Surrogate-model predictions

ML-r2SCAN+rVV10 predicts that Nb5Se4(110) deposited on CaMg2N2(10-11) (remark: this method failed a lab check: work of separation) has a work of separation of 1.3 J/m². ML-r2SCAN+rVV10 gives Co2MnSi(111) deposited on ZnWO4(010) (remark: this method failed a lab check: work of separation) a work of separation of 1.4 J/m². ML-r2SCAN+rVV10 gives Na(100) deposited on CaBr2(100) (remark: this method failed a lab check: work of separation) a work of separation of 0.2 J/m². ML-r2SCAN+rVV10 gives NdScO3(101) deposited on NdN(100) a work of separation of 1.4 J/m². ML-r2SCAN+rVV10 gives an Ag(001) coating on Zr-terminated Zr2SnC(0001) (remark: this method has passed no lab check, and failed one on pairs that react) a work of separation of 3.1 J/m². ML-r2SCAN+rVV10 gives AlB2-type YSi2(10-11) deposited on ZnSnO3(11-20) (remark: this method failed a lab check: work of separation) a work of separation of 1.9 J/m². ML-r2SCAN+rVV10 gives Im-3m W(100) on Fm-3m GeTe(100) (remark: this method failed a lab check: work of separation) a work of separation of 3.5 J/m². ML-r2SCAN+rVV10 predicts that Nb3Sn(100) deposited on YMg(100) has a work of separation of 2.9 J/m². ML-r2SCAN+rVV10 gives TaB(001) deposited on Sc2Si2O7(110) (remark: this method failed a lab check: work of separation) a work of separation of 1.5 J/m². ML-r2SCAN+rVV10 predicts that ScGe(111) deposited on NdPO4(010) (remark: this method failed a lab check: work of separation) has a work of separation of 0.9 J/m². ML-r2SCAN+rVV10 predicts that P63/mmc GaS(0001) on Cc Cu2GeS3(010) has a work of separation of 0.2 J/m². ML-r2SCAN+rVV10 gives Nb2C(100) deposited on Ti9Se2(010) a work of separation of 3.2 J/m². ML-r2SCAN+rVV10 gives bcc W(111) deposited on Pd3Te2(010) a work of separation of 3.6 J/m². ML-r2SCAN+rVV10 predicts that BaSnO3(100) deposited on Cu2CdGeSe4(001) has a work of separation of 0.7 J/m². ML-r2SCAN+rVV10 gives Si(111) deposited on LaN(100) a work of separation of 1.6 J/m². ML-r2SCAN+rVV10 gives Zr(10-10) deposited on BaHI(001) (remark: this method failed a lab check: work of separation) a work of separation of 0.7 J/m².